Estimates for ideal, clean interfaces

Within surrogate r2SCAN+rVV10, Sr$_2$Ta$_2$O$_7$(010) with a NaMgF$_3$(001) overlayer is found to have a work of interfacial separation of 0.84 J/m^2. Within surrogate r2SCAN+rVV10, cubic La(100) with a LaS(100) overlayer is found to have a work of interfacial separation of 1.23 J/m^2. the Al(111)/HfO$_2$(111) (baddeleyite type) interface was studied in surrogate r2SCAN+rVV10 (remark: this method failed a lab check: a work of adhesion's change between two substrates), where its work of separation (WoS) equals 1.15 J/m^2. Zn$_2$SnO$_4$(010) [spinel (110)] with a TbZn(110) overlayer was studied in surrogate r2SCAN+rVV10 (remark: this method failed a lab check: work of separation), where its work of interfacial separation equals 3.96 J/m^2. Li$_2$S(111) with a Ta$_2$C(0001) overlayer was studied in surrogate r2SCAN+rVV10 (remark: this method failed a lab check: work of separation), where its work of interfacial separation equals 1.04 J/m^2. Within surrogate r2SCAN+rVV10, CaGeN$_2$(001) with a TiGa$_3$(001) overlayer (remark: this method failed a lab check: work of separation) is found to have a work of interfacial separation of 2.64 J/m^2. Within surrogate r2SCAN+rVV10, Ba$_2$PCl(0001) with a PdCoO$_2$(01-15) overlayer (remark: this method failed a lab check: work of separation) is found to have a work of interfacial separation of 0.75 J/m^2. Within surrogate r2SCAN+rVV10, FeCo(110) with a Ta$_2$C(10-10) overlayer is found to have a work of interfacial separation of 5.25 J/m^2.